Surrogate-model predictions for known or invented materials

Within ML-r2SCAN, the Ni₃Sb/GaN (0001̄) contact is found to have an interfacial energy of 1.47 J/m^2.

cobalt(II,III) sulfide [Pnnm] was studied in ML-r2SCAN+rVV10, where its modulus of rigidity (G) equals 80 GPa.

RhZrTe2 [P21/c] was studied in ML-r2SCAN+rVV10, where its E_form equals -0.81 eV/atom.

Within ML-r2SCAN, Rb6NaScZr2As6 [Ibam] is found to have an E_form of -0.88 eV/atom.

amorphous Al63Sb27Y10 oxide was studied in ML-HSE06 (remark: a learned potential made the glass), where its predicted band gap including tail states equals 4.45 eV.

a ScPdAl(100) slab [Pbcm] was studied in ML-r2SCAN, where its E_vac − E_F equals 3.17 eV.

the TiTe₂–ML WSi₂N₄ interface was studied in ML-r2SCAN+rVV10 with HSE06 band edges (remark: this method failed a lab check), where its n-type SBH equals 2.00 eV.

Si–Al–Li–B–O glass (16.3 at.% Si, 12.1 at.% Al, 5.4 at.% Li, 5.1 at.% B and 61.1 at.% O) was studied in ML-r2SCAN (remark: a learned potential made the glass), where its static dielectric constant equals 5.36.

Within ML-r2SCAN+rVV10 with HSE06 band edges, MnPS₃ (001) with a Bi₂Te₂S (0001) overlayer is found to have a hole barrier from Bi₂Te₂S into MnPS₃ of 1.40 eV.

Within ML-HSE06 + spin-orbit coupling, the interface of In₀.₃₁₂₅Al₀.₁₈₇₅Ga₀.₅Sb with In₀.₆₈₇₅Al₀.₃₁₂₅As₀.₇₅Sb₀.₂₅, coherently strained to (001)-oriented InAs (remark: this method failed a lab check) is found to have an electron barrier from In₀.₃₁₂₅Al₀.₁₈₇₅Ga₀.₅Sb into In₀.₆₈₇₅Al₀.₃₁₂₅As₀.₇₅Sb₀.₂₅ of -0.58 eV.

Within ML-r2SCAN, amorphous SiO2/HfO2 with an oxide layer of Ta, at 10.9×10¹⁴ cations/cm² (remark: a learned potential made the glass; this method failed a lab check; the HfO2 is largely crystalline) is found to have a threshold-voltage change (ΔV_TH) of -0.220 V.

the PdTe/Si (111) contact was studied in ML-r2SCAN, where its interfacial energy equals 0.09 J/m^2.

bilayer CaCl2O6 was studied in ML-r2SCAN+rVV10 (remark: this method failed a lab check), where its work of adhesion (W_ad) equals 0.266 J/m^2.

Within ML-r2SCAN, CuAlSn2P4 [Pc] (at 300 K) is found to have a monoisotopic lattice thermal conductivity of 23.9 W m-1 K-1.

C₂H₆MnO₆S [Fddd] was studied in ML-r2SCAN+U+rVV10, where its predicted bandgap equals 4.71 eV.

Within ML-r2SCAN, C₄H₁₀N₂O₂ [Pnma] is found to have a mean linear CTE at 300 K of 26.1 ppm/K.

Within ML-r2SCAN, a Ba₅Sr₇Sn₉Pd₃(120) slab [Pna2₁] is found to have an E_vac − E_F of 2.70 eV.

Within ML-PBEsol, La12Ni6Sn [Im-3] is found to have a K_0 of 44.1 GPa.

a Sc₅Pd₂AuSeO₉(310) slab [P222₁] was studied in ML-r2SCAN, where its VBM depth below vacuum equals 4.74 eV.

Within ML-r2SCAN, Pt with Cd in solid solution (600 K) is found to have an intergranular segregation free energy of -0.20 eV.

Within ML-r2SCAN with HSE06's shift, Mg–Si–O glass (21.5 at.% Mg, 19 at.% Si and 59.5 at.% O) (remark: a learned potential made the glass; this method failed a lab check) is found to have a predicted optical gap E_opt from Tauc extrapolation of 5.76 eV.

Within ML-r2SCAN+D4, SnTi4Se10 [C2/m] is found to have a modulus of rigidity (G) of 19.1 GPa.

Within ML-r2SCAN with HSE06 band edges, ScNi2Ga on Ge(111) (remark: this method failed a lab check) is found to have an n-type SBH of 0.35 eV.

the Ir (111)/CaF₂ (110) interface was studied in ML-r2SCAN+rVV10 with HSE06 band edges, where its n-type SBH equals 5.15 eV.

glassy NiMoB (atomic ratio Ni:Mo:B = 86:2:12) was studied in ML-r2SCAN (remark: a learned potential made the glass), where its gravimetric density equals 8.76 g/cc.

Within ML-HSE06 + spin-orbit coupling, the interface of In₀.₁₈₇₅Ga₀.₈₁₂₅As₀.₀₆₂₅Sb₀.₉₃₇₅ with In₀.₈₁₂₅Al₀.₁₈₇₅As₀.₈₇₅Sb₀.₁₂₅, coherently strained to (001)-oriented InP (remark: this method failed a lab check) is found to have a hole barrier from In₀.₁₈₇₅Ga₀.₈₁₂₅As₀.₀₆₂₅Sb₀.₉₃₇₅ into In₀.₈₁₂₅Al₀.₁₈₇₅As₀.₈₇₅Sb₀.₁₂₅ of 0.71 eV.

Within ML-r2SCAN+U, the V_{In}[0] defect in NiInW₂O₈ [P1] (In-rich) is found to have an E_f of 0.97 eV.

Within ML-r2SCAN, Si–Al–O–N glass (25.1 at.% Si, 12.4 at.% Al, 50 at.% O and 12.5 at.% N) (remark: a learned potential made the glass) is found to have a predicted band gap including tail states of 3.89 eV.

Within ML-HSE06, Sr16Cu7WO28 [P1] is found to have a predicted bandgap of 1.28 eV.

Within ML-r2SCAN, Ta₄Si₁₀Sn₂Mo₅N₉ [R3̄m] is found to have a K_0 of 188 GPa.

the As (0001)–ML SnO interface was studied in ML-r2SCAN+rVV10, where its ideal work of separation (unrelaxed) equals 0.22 J/m^2.

Within ML-r2SCAN, quasi-harmonic to first order, HfSnO₄ [Pnc2] is found to have a r²SCAN orientation-averaged coefficient of linear thermal expansion at 300 K of 3.6 ppm/K.